Mo8PC4 in C2/m, no. 12, neutral P vacancy defect, μ_P at the P-rich limit by ML-DFT-r2SCAN → E_f 1.96 eV
P-62m TaN(11-20) on Im-3m Li(111) by ML-r2SCAN+rVV10 (remark: this method failed a lab check) → work of separation W_sep 2.79 J/m2
C4H8Br3YO in Cc, no. 9 by ML-r2SCAN+rVV10 → ΔEf -0.68 eV per atom
YGa2 (11-20)/ZnF2 (100) contact by ML-r2SCAN+rVV10 with HSE06 band edges (remark: this method failed a lab check) → barrier height ΦBn 1.02 eV
Ga6GeTe3As2S (102) in I-42m, no. 121 by ML-r2SCAN+rVV10 → IP 5.22 eV
ZrSiS/1L-MoS2 by ML-r2SCAN+rVV10 with HSE06 band edges (remark: this method failed a lab check) → barrier height ΦBn 0.74 eV
a-Si0.69Y0.31O0.77N0.71 by ML-r2SCAN+rVV10 (remark: a learned potential made the glass) → formation energy -2.30 eV per atom
PtAg14Au in Amm2, no. 38 by ML-DFT-r2SCAN → compression modulus 114 GPa